Estimates for ideal, clean interfaces

| formula | method | remark | result |
|---|---|---|---|
| P4/mbm Hf3Ge2(111) on Pm-3m TiIr3(110) | surrogate r²SCAN+rVV10 | - | work of interfacial separation 5.21 J m⁻² |
| TiSi2(001) (Cmcm)/hexagonal VB2(10-11) | surrogate r²SCAN+rVV10 | - | work of interfacial separation 2.75 J m⁻² |
| cubic GeTe(111)/hexagonal ZnO(10-10) | surrogate r²SCAN+rVV10 | - | work of interfacial separation 0.71 J m⁻² |
| L12 Ni3Si(111)/trigonal HfSe2(0001) | surrogate r²SCAN+rVV10 | this method failed a lab check: work of separation | work of interfacial separation 0.87 J m⁻² |
| Al(001) on V-ended VB2(0001) | surrogate r²SCAN+rVV10 | this method has passed no lab check, and failed one on pairs that react | work of separation (WoS) 4.35 J m⁻² |
| cubic ScAl3(100)/hexagonal Ti2InN(0001) | surrogate r²SCAN+rVV10 | - | work of interfacial separation 3.93 J m⁻² |
| I41md NbAs(101) on Fd-3m MgRh2O4(110) | surrogate r²SCAN+rVV10 | this method failed a lab check: work of separation | work of interfacial separation 3.52 J m⁻² |
| tetragonal Si3Ge(110) [diamond structure (100)]/orthorhombic Bi2TeO6(010) | surrogate r²SCAN+rVV10 | - | work of interfacial separation 3.53 J m⁻² |